Estimates, from a fitted model

For each compound: ML-estimated thermal conductivity [W/(m K)]; ML-estimated Vickers hardness [GPa]; ML-estimated enthalpy of formation from the elements [eV/atom]; ML-estimated mean atomic volume [Å³ per atom]
KHoSnS4 | 1.35 1.91 -1.4 26.8
Hf3Pt3Sb4 | 2.43 6.7 -0.9 20.3
Ba0.19Sr0.81SnO3 | 3.22 9.8 -2.6 13.28
BaNa6S4 | 2.39 1.16 -1.5 24.6
Sr4PdO6 | 2.15 7.3 -2.5 14.64
Y3Al5S12 | 2.65 4.41 -1.7 20.5
Ta0.52Nb0.48Se2 | 5.1 2.90 -0.9 21.7
Al2Pb2O7 | 4.66 10.2 -2.0 11.27
KHg2I5 | 0.323 0.416 -0.64 41.5
BaIn2SnSe6 | 0.52 2.44 -0.9 29.2
LiFe0.59Sc0.41F4 | 2.97 3.03 -3.2 11.62
Cu0.88Ag0.1In0.75Cr0.25S2 | 1.39 2.66 -0.62 20.3
ZnSnPSb | 2.96 4.47 -0.20 26.3
LiHgAsS3 | 0.67 1.08 -0.53 21.6
Ba3Si2Te6 | 0.86 1.63 -1.2 36.5
NaLu(WO4)2 | 2.85 4.77 -2.7 12.21
Ni(BrO3)2 | 2.98 3.18 -0.25 13.97
Cs2S4SrZr | 0.93 1.63 -1.9 32.7
TlLi9Te5 | 1.55 1.55 -1.1 23.7
BaGeSe3 (space group Pnma) | 0.74 1.88 -1.2 29.6
LiY0.97Er0.03F4 | 5.3 2.62 -4.1 11.95
Ge0.36Sn0.64 | 9.5 3.54 0.01 29.7
Y4Si3O12 | 4.83 8.9 -3.7 12.83
LaAsSe2O | 1.45 2.01 -1.7 22.7